Estimates for ideal, clean interfaces

With surrogate r2SCAN+rVV10, we obtain for I-43d Y2C3(100) on Pm-3m ScPt3(100) a work of separation of 3.24 J m-2.
With surrogate r2SCAN+rVV10, we obtain for Fd-3m LaRh2(110) on Pm-3n V3Si(110) a work of separation of 4.78 J m-2.